Estimates for ideal, clean interfaces

Ruddlesden-Popper Ba2ZrS4(001)/C-type Pr2O3(100) interface by ML-estimated r²SCAN+rVV10 → ideal work of separation 0.9 J m⁻²
tetragonal ZrS(001)/SiO2(110) [I-42d] interface by ML-estimated r²SCAN+rVV10 (remark: this method failed a lab check: work of separation) → ideal work of separation 1.3 J m⁻²
orthorhombic LaRh(111)/hexagonal TaS2(0001) interface by ML-estimated r²SCAN+rVV10 → ideal work of separation 1.9 J m⁻²
cubic Fe(110)/tetragonal AgGaS2(101) interface by ML-estimated r²SCAN+rVV10 (remark: this method failed a lab check: work of separation) → ideal work of separation 2.2 J m⁻²
orthorhombic PdSi(011)/antifluorite Mg2Si(111) interface by ML-estimated r²SCAN+rVV10 (remark: this method failed a lab check: work of separation) → ideal work of separation 1.5 J m⁻²
R-3m Bi(01-12) on Pnma SrZnO2(101) by ML-estimated r²SCAN+rVV10 (remark: this method failed a lab check: work of separation) → ideal work of separation 0.7 J m⁻²
Sb(0001)/N-terminated antiperovskite-structured Ti3AlN(001) stack by ML-estimated r²SCAN+rVV10 (remark: this method has passed no lab check, and failed one on pairs that react) → ideal work of separation 1.9 J m⁻²
tetragonal NbPd3(001)/cubic YB6(110) interface by ML-estimated r²SCAN+rVV10 → ideal work of separation 4 J m⁻²
fcc Co(111)/trigonal La2O3(0001) interface by ML-estimated r²SCAN+rVV10 (remark: this method failed a lab check: work of separation) → ideal work of separation 1.3 J m⁻²
Fm-3m Fe3Al(110) on Fm-3m Rb2Te(110) by ML-estimated r²SCAN+rVV10 (remark: this method failed a lab check: work of separation) → ideal work of separation 0.6 J m⁻²
tetragonal Zr5Te4(100)/monoclinic PbTi3O7(100) interface by ML-estimated r²SCAN+rVV10 (remark: this method failed a lab check: work of separation) → ideal work of separation 1 J m⁻²
rhombohedral PdCoO2(01-12)/cubic YH2(111) interface by ML-estimated r²SCAN+rVV10 → ideal work of separation 2.8 J m⁻²
MAX-phase Ti2GaN(0001)/trigonal Co2AlSi2(0001) interface by ML-estimated r²SCAN+rVV10 → ideal work of separation 4.6 J m⁻²
P213 CoSi(110) on P-3m1 Ta2C(01-11) by ML-estimated r²SCAN+rVV10 → ideal work of separation 3.5 J m⁻²
cubic LaS(100)/tetragonal PdS(001) interface by ML-estimated r²SCAN+rVV10 (remark: this method failed a lab check: work of separation) → ideal work of separation 2.4 J m⁻²
L12 NbRh3(100)/orthorhombic Rb2S3(010) interface by ML-estimated r²SCAN+rVV10 (remark: this method failed a lab check: work of separation) → ideal work of separation 2.8 J m⁻²